Surrogate-model predictions

At the ML-r²SCAN+rVV10 level, a cubic LaMg$_{2}$(111)/B2 NdHg(111) stack shows a work of separation of 1.83 J m⁻².
At the ML-r²SCAN+rVV10 level, a cubic YPt$_{3}$(100)/cubic NaBr(110) stack (remark: this method failed a lab check: work of separation) shows a work of separation of 0.72 J m⁻².
According to ML-r²SCAN+rVV10, a B2 TlCl(100)/tetragonal LaCuOS(001) stack has a work of separation of 0.81 J m⁻².
At the ML-r²SCAN+rVV10 level, I4/mcm Ni2B(211) on Pm-3m ZrRh3(110) shows a work of separation of 4.07 J m⁻².
At the ML-r²SCAN+rVV10 level, Fm-3m Al(100) on I41/amd ZrSiO4(100) (remark: this method failed a lab check: work of separation) shows a work of separation of 0.92 J m⁻².
At the ML-r²SCAN+rVV10 level, Pbcn V2C(010) on I4/mmm TiGa3(101) shows a work of separation of 4.14 J m⁻².
According to ML-r²SCAN+rVV10, R-3m B(10-11) on P4mm PbTiO3(100) has a work of separation of 2.36 J m⁻².
According to ML-r²SCAN+rVV10, a face-centered cubic Au(100)/tetragonal HfH$_{2}$(101) stack has a work of separation of 2.88 J m⁻².
According to ML-r²SCAN+rVV10, a hexagonal Be(0001)/CrVO4-type InVO$_{4}$(011) stack (remark: this method failed a lab check: work of separation) has a work of separation of 1.36 J m⁻².
According to ML-r²SCAN+rVV10, a hexagonal Ta$_{4}$AlC$_{3}$(0001)/D03 LaMg$_{3}$(100) stack has a work of separation of 2.48 J m⁻².
According to ML-r²SCAN+rVV10, an α-Ta(100)/tetragonal CdSnP$_{2}$(110) stack (remark: this method failed a lab check: work of separation) has a work of separation of 3.52 J m⁻².
According to ML-r²SCAN+rVV10, Ba(110) on YB2(10−11) (aluminium diboride structure) (remark: this method has passed no lab check, and failed one on pairs that react) has a work of separation of 1.41 J m⁻².
At the ML-r²SCAN+rVV10 level, a cubic Si(100)/monoclinic PbTi$_{3}$O$_{7}$(001) stack shows a work of separation of 1.76 J m⁻².
At the ML-r²SCAN+rVV10 level, an orthorhombic Pd$_{3}$S(001)/β-Ta$_{2}$N(10-10) stack shows a work of separation of 3.55 J m⁻².
According to ML-r²SCAN+rVV10, an α-Al(110)/rhombohedral LaAlO$_{3}$(11-20) stack (remark: this method failed a lab check: work of separation) has a work of separation of 1.24 J m⁻².
According to ML-r²SCAN+rVV10, the Cd(0001)–Si-terminated W$_{5}$Si$_{3}$(110) interface (remark: this method has passed no lab check, and failed one on pairs that react) has a work of separation of 1.37 J m⁻².
At the ML-r²SCAN+rVV10 level, F-43m AlSb(110) on R-3m KErTe2(10-14) shows a work of separation of 0.56 J m⁻².
At the ML-r²SCAN+rVV10 level, Pm-3m Cu3Au(100) on P4/mmm NbIr(101) shows a work of separation of 3.83 J m⁻².
At the ML-r²SCAN+rVV10 level, a FeB-type TiB(001)/hexagonal WB$_{2}$(10-12) stack shows a work of separation of 3.95 J m⁻².
At the ML-r²SCAN+rVV10 level, a face-centered cubic Pd(111)/orthorhombic InS(010) stack (remark: this method failed a lab check: work of separation) shows a work of separation of 2.29 J m⁻².
According to ML-r²SCAN+rVV10, a hexagonal YSi$_{2}$(11-20)/rhombohedral LiRhO$_{2}$(10-14) stack (remark: this method failed a lab check: work of separation) has a work of separation of 2.17 J m⁻².
According to ML-r²SCAN+rVV10, I4/mcm Ta5Si3(110) on I4/mmm In(110) has a work of separation of 2.69 J m⁻².
According to ML-r²SCAN+rVV10, a hexagonal YSi$_{2}$(10-11)/tetragonal SrCu$_{2}$O$_{2}$(100) stack (remark: this method failed a lab check: work of separation) has a work of separation of 1.08 J m⁻².
At the ML-r²SCAN+rVV10 level, a hexagonal La(0001)/wurtzite-derived Mg$_{2}$PN$_{3}$(100) stack (remark: this method failed a lab check: work of separation) shows a work of separation of 1.62 J m⁻².